# A fitted model's guesses for known or invented materials (not first-principles results)

## Ba₀.₅Pb₀.₅Hf₀.₂₅Sn₀.₇₅O₃/CaZrO₃ on a (001) Ca₀.₅Pb₀.₅HfO₃ substrate
an ML model of a dielectric-dependent hybrid with spin–orbit coupling results
remark: this method failed a lab check
valence-band edge of Ba₀.₅Pb₀.₅Hf₀.₂₅Sn₀.₇₅O₃ above that of CaZrO₃: 0.51 eV

## SrSnₓTi₁₋ₓO₃ (x = 0.25)/SrTiO₃ on a (001) SrZr₀.₇₅Hf₀.₂₅O₃ substrate
an ML model of a dielectric-dependent hybrid with spin–orbit coupling results
remark: this method failed a lab check
valence-band edge of SrSn₀.₂₅Ti₀.₇₅O₃ above that of SrTiO₃: -0.22 eV

## β-In0.25Ga1.75O3/β-In0.5Ga1.5O3 on β-Ga2O3(−201)
an ML model of a dielectric-dependent hybrid with spin–orbit coupling results
remark: this method failed a lab check
valence-band edge of β-In₀.₂₅Ga₁.₇₅O₃ above that of β-In₀.₅Ga₁.₅O₃: -0.19 eV

## β-(InₓGa₁₋ₓ)₂O₃ (x = 0.25)/β-Ga₂O₃ on a (001) β-Al₁.₂₅In₀.₂₅Ga₀.₅O₃ substrate
an ML model of a dielectric-dependent hybrid with spin–orbit coupling results
remark: this method failed a lab check
valence-band edge of β-In₀.₅Ga₁.₅O₃ above that of β-Ga₂O₃: 0.18 eV